Output of a DFT surrogate for known or invented materials.

## interface between Au(001) and wurtzite-structured GaN(11−20)
ML-r2SCAN+rVV10 with HSE06 band edges results
n-type Schottky barrier: 1.5 eV

## interface between Sr(001) and Mg-terminated cubic perovskite-structured KMgF3(001)
ML-r2SCAN+rVV10 with HSE06 band edges results
n-type Schottky barrier: 1.8 eV

## interface between Pd(111) and orthorhombic perovskite-structured SrHfO3(001)
ML-r2SCAN+rVV10 with HSE06 band edges results
n-type Schottky barrier: 2.7 eV

## TiN(001) on Sn-ended CaSnO3(010) (orthorhombic perovskite structure)
ML-r2SCAN+rVV10 with HSE06 band edges results
n-type Schottky barrier: 0.5 eV

## interface between Rh(111) and Al2O3(100) (β-gallia type)
ML-r2SCAN+rVV10 with HSE06 band edges results
n-type Schottky barrier: 3.0 eV

## Re(0001) on YVO4(110) (zircon structure)
ML-r2SCAN+rVV10 with HSE06 band edges results
n-type Schottky barrier: 0.4 eV

## interface between Cr(110) and SrO-terminated cubic perovskite-structured SrTiO3(001)
ML-r2SCAN+rVV10 with HSE06 band edges results
n-type Schottky barrier: 0.3 eV

## interface between TiAl(101) and β-YF3-structured YF3(111)
ML-r2SCAN+rVV10 with HSE06 band edges results
n-type Schottky barrier: 3.3 eV